Estimated by a model fitted to DFT

Calculations on the Te_O substitutional defect next to Si at a site normally held by Al in alpha-Al2O3 with ML-predicted HSE06 (remark: shallow levels aren't counted) yield a +2/+1 thermodynamic level below the CBM of 6.58 eV.
With ML-predicted HSE06, we obtain for a nearest-neighbor pair of a Mn_i interstitial and a vacancy on the Si site in silicon a binding energy when E_F lies at the valence band's top of 1.87 eV.
With ML-r2SCAN, we obtain for Ag migration by the vacancy mechanism in TaN (P-6m2) (WC-type, on N's site, paired with a vacancy of N) a migration barrier of 4.96 eV.
Calculations on the first-neighbour pair formed by F at a site normally held by O and Mg occupying one Y site in cubic Y2O3 (Ia-3) with ML-estimated HSE06 (remark: shallow levels aren't counted) yield a location of ε(+1/0) above the valence band edge of 0.62 eV.
Calculations on the B_C-Cl_C pair in β-SiC with ML-estimated HSE06 yield a binding energy (positive if they attract) (B_C(-1) + Cl_C(+1) → B_C–Cl_C(0)) of 0.81 eV.
With ML-predicted HSE06, we obtain for the nearest-neighbour pair of Ca at a site normally held by Ga and an extra H atom between lattice sites in zinc-blende GaP (remark: shallow levels aren't counted) a 0/-2 level, VBM-referenced of 1.89 eV.
With ML-HSE06, we obtain for the Be_i-Mn_i pair in baddeleyite-type HfO2 a Fermi-level-dependent binding energy at the host's own trapped hole's level of -1.87 eV.
With ML-estimated HSE06, we obtain for S on the Ge site next to a Be interstitial in SiGe, ordered as zinc blende (the real alloy is random) (remark: shallow levels aren't counted) a transition level above valence band (+1/0) of 0.6 eV.
Calculations on the Ca_Ti-Cu_Ti pair in anatase TiO2 with ML-predicted HSE06 yield an association energy for Ca_Ti(+1) + Cu_Ti(0) → Ca_Ti–Cu_Ti(+1) of 0.88 eV.
With ML-HSE06, we obtain for Be on Ga's site next to K on Ga's site in wurtzite GaN a binding energy of the pair in charge state 0 of 1.58 eV.
With ML-HSE06, we obtain for the Hf_In-Si_In pair in InGaZnO4 (P2/m) (an ordered alloy) a binding energy (positive if they attract) (Hf_In(+1) + Si_In(+1) → Hf_In–Si_In(+2)) of -0.04 eV.
Calculations on a single Ag atom replacing Zr with the Si-on-Zr substitution as its nearest neighbour in Hf0.5Zr0.5O2 in hafnia's polar orthorhombic form, with Hf and Zr in alternate (001) planes with ML-HSE06 yield a pair binding energy (Ag_Zr(-2) + Si_Zr(0) → Ag_Zr–Si_Zr(-2)) of 0.81 eV.